1. Nb(110) on Si-ended W5Si3(110) (W5Si3 structure): ML-r²SCAN+rVV10 (remark: this method failed a lab check) ideal work of separation 4.2 J m⁻²
2. Fe(110) on NiSi(210) (MnP structure): ML-r²SCAN+rVV10 (remark: this method failed a lab check) ideal work of separation 3.8 J m⁻²
3. W(110) on SiC(110) (zinc blende structure): ML-r²SCAN+rVV10 (remark: this method failed a lab check) ideal work of separation 4.2 J m⁻²
4. LaGaO$_3$ (100)–Pt (111) interface: ML-r²SCAN+rVV10 (remark: this method failed a lab check) ideal work of separation 1.4 J m⁻²
5. V$_2$C (111)–Co (0001) interface: ML-r²SCAN+rVV10 (remark: this method failed a lab check) ideal work of separation 3.9 J m⁻²
6. corundum-type In$_2$O$_3$ (01−12)–Li (110) interface: ML-r²SCAN+rVV10 (remark: this method failed a lab check) ideal work of separation 2.6 J m⁻²
7. Sn-terminated Ti$_2$SnC (0001)–Ir (001) interface: ML-r²SCAN+rVV10 (remark: this method failed a lab check) ideal work of separation 4.2 J m⁻²
8. Al-terminated Nb$_2$AlC (0001)–Pt (111) interface: ML-r²SCAN+rVV10 (remark: this method failed a lab check) ideal work of separation 5.0 J m⁻²
9. KBr (110)–Al (111) interface: ML-r²SCAN+rVV10 (remark: this method failed a lab check) ideal work of separation 0.3 J m⁻²
10. BeO (11−20)–Zn (0001) interface: ML-r²SCAN+rVV10 (remark: this method failed a lab check) ideal work of separation 0.4 J m⁻²
11. α-cristobalite-type SiO$_2$ (101)–Bi (0001) interface: ML-r²SCAN+rVV10 (remark: this method failed a lab check) ideal work of separation 0.2 J m⁻²
12. LaPO$_4$ (001)–Re (0001) interface: ML-r²SCAN+rVV10 (remark: this method failed a lab check) ideal work of separation 1.0 J m⁻²
13. CaO (110)–Be (0001) interface: ML-r²SCAN+rVV10 (remark: this method failed a lab check) ideal work of separation 1.7 J m⁻²
14. corundum-type In$_2$O$_3$ (0001)–Na (110) interface: ML-r²SCAN+rVV10 (remark: this method failed a lab check) ideal work of separation 1.7 J m⁻²
15. ZrSi$_2$ (001)–Ru (0001) interface: ML-r²SCAN+rVV10 (remark: this method failed a lab check) ideal work of separation 4.5 J m⁻²
16. quartz-type SiO$_2$ (0001)–Ru (0001) interface: ML-r²SCAN+rVV10 (remark: this method failed a lab check) ideal work of separation 0.4 J m⁻²
17. Au(001) on N-ended Ti3AlN(001) (antiperovskite structure): ML-r²SCAN+rVV10 (remark: this method failed a lab check) ideal work of separation 2.8 J m⁻²
18. LiTaO$_3$ (10−10)–Ba (110) interface: ML-r²SCAN+rVV10 (remark: this method failed a lab check) ideal work of separation 1.3 J m⁻²
19. Ti-terminated Ti$_3$AlC$_2$ (0001)–Pb (111) interface: ML-r²SCAN+rVV10 (remark: this method failed a lab check) ideal work of separation 2.7 J m⁻²
20. LaGaO$_3$ (010)–Mo (110) interface: ML-r²SCAN+rVV10 (remark: this method failed a lab check) ideal work of separation 3.0 J m⁻²
21. Li(110) on BaF2(111) (fluorite structure): ML-r²SCAN+rVV10 (remark: this method failed a lab check) ideal work of separation 0.5 J m⁻²
22. Ta$_2$Si (101)–V (110) interface: ML-r²SCAN+rVV10 (remark: this method failed a lab check) ideal work of separation 4.9 J m⁻²
23. Ir(111) on LiCl(110) (rock salt structure): ML-r²SCAN+rVV10 (remark: this method failed a lab check) ideal work of separation 0.6 J m⁻²
24. KCl (110)–Sb (0001) interface: ML-r²SCAN+rVV10 (remark: this method failed a lab check) ideal work of separation 0.2 J m⁻²